These notes report only estimates from a machine-learned model of what the named methods would give, not calculations or measurements. Some random noise has been added.

The entry for a substitutional antimony impurity at the nitrogen site adjacent to chlorine at an interstitial site in aluminum nitride records the surrogate HSE06 hybrid DFT binding energy (positive if they attract) (between neutral defects) as 0.6 eV.
If surrogate HSE06 hybrid DFT is used for one Mn atom in an interstitial position attached to the vacancy-centred SnV cluster in diamond-cubic germanium (Fd3̄m, cubic), the resulting sequential binding energy (energy with which the preformed neutral cluster holds one further neutral interstitial) is 3.2 eV.
The value we adopt for the surrogate HSE06 hybrid DFT pair binding energy (neutral defects, positive if bound) of a vacancy of O next to a vacancy of Sc in cubic Sc2O3 (Ia-3) is about 6.0 eV.
Note on an overlayer of Ag(111) on Mo5Si3(101) with 3/4 ML of H at the buried interface (remark: this method has passed no lab check, and failed one on pairs that react): relaxed work of adhesion with surrogate r2SCAN+rVV10 is 1.40 J m⁻².
The surrogate HSE06 hybrid DFT pair binding energy (neutral pair from neutral constituents, positive means attraction) for the complex formed by a substitutional C atom and a substitutional Pd atom in diamond cubic Si is about 0.87 eV.
The surrogate r2SCAN meta-GGA number for the segregation energy (energy change on moving the dopant from inside the semiconductor to its most stable interface site) of an extra Cl atom between lattice sites at the interface of Si(111) with an overlayer of PtGe (remark: an idealized interface) is about -2.8 eV.
Note on an indium dopant on a germanium site next to a chromium dopant on a silicon site in zinc blende SiGe (F4̄3m, alloy with ordered site occupancy): Eb (neutral pair from neutral constituents, positive = bound) with surrogate HSE06 hybrid DFT is -0.1 eV.
Here the film-substrate work of separation (including relaxation, with the impurity remaining on the surface where it is more stable) for the interface between Ag(001) and ZrN(001) containing 12.4 atoms of S per square nanometre (remark: this method has passed no lab check, and failed one on pairs that react) is given by surrogate r2SCAN+rVV10 as about 1.2 J m⁻².
Surrogate HSE06 hybrid DFT predicts the complex binding energy (energy released on pairing) for neutral defects for the Co interstitial adjacent to a Te-site vacancy in zinc blende ZnTe to be about 2.3 eV.
